{"compound": "rhombohedral ZnCoNi3", "space_group": "R3m", "method": "ML-DFT-r2SCAN", "μ_0M [T]": 0.706}
{"compound": "monoclinic Li3Mn2USe6", "space_group": "C2/m", "method": "ML-DFT-r2SCAN", "hole DOS mass m_dh [m0]": 2.88}
{"compound": "orthorhombic Sr5Cu2Sb5F", "space_group": "Cmcm", "method": "ML-r2SCAN+rVV10", "imaginary dielectric function ε_2 (interband only) at 3 eV": 8.9}
{"compound": "orthorhombic Mg3Sc14Zn28Ga22Cu7Pd", "space_group": "Imm2", "method": "ML-DFT-r2SCAN", "percentage of solar radiation absorbed by an opaque slab [%]": 38.2}
{"compound": "triclinic Y7Cu16CrO32", "space_group": "P1", "method": "ML-r2SCAN+U", "energy by which FM order is favored over the best competing order [meV per magnetic atom]": -2}
{"compound": "Fe3Si/AlGaN2(0001) interface", "method": "ML-r2SCAN with HSE06 band edges", "remark": "this method failed a lab check", "Schottky barrier to the valence band [eV]": 2.41}
{"compound": "tetragonal MgBa3S4", "space_group": "I-42m", "method": "ML-DFT-r2SCAN", "largest effective transverse piezoelectric coefficient of a clamped film [C/m2]": 0.56}
{"compound": "tetragonal Zr3HfIn2(1 1 0) slab", "space_group": "P4/mmm", "method": "ML-DFT-r2SCAN", "isotropic part of the surface stress tensor (positive for tension) [N/m]": 1.69}
{"compound": "tetragonal Mg2NF(101)/ScFS(110) (P213) stack, lattice match 2", "method": "ML-r2SCAN+rVV10", "minimum distance across the interface d_min [Å]": 1.99}
{"compound": "SrGa2O4", "space_group": "P4122", "method": "ML-DFT-r2SCAN", "universal anisotropic index": 0.49}
{"compound": "orthorhombic BaSrAg2Br4F2", "space_group": "Amm2", "method": "ML-DFT-HSE06", "estimated lowest direct energy gap with spin–orbit effects [eV]": 3.34}
{"compound": "cubic MgPdF6", "space_group": "Fm-3m", "method": "ML-r2SCAN shifted to the HSE06 gap", "estimated energy difference ΔE (absorption onset minus band gap) [eV]": 0.403}
{"compound": "orthorhombic TiNb2B", "space_group": "Cmcm", "method": "ML-DFT-r2SCAN", "imaginary dielectric function ε_2 (interband only) at 1.5 eV": 30.5}
{"compound": "orthorhombic Hf3Zn2Ga5BiPd6", "space_group": "Immm", "method": "ML-DFT-r2SCAN", "density of states at the Fermi level [per eV per atom]": 0.368}
{"compound": "RbSmZnTe3", "space_group": "Cmcm", "system": "at 300 K", "method": "ML-r2SCAN+rVV10", "C_V [MJ/(m³ K)]": 1.16}
{"compound": "rhombohedral Ti3N4 (titanium(IV) nitride)", "space_group": "R-3m", "method": "ML-DFT-HSE06", "below-gap reflectance": 0.302}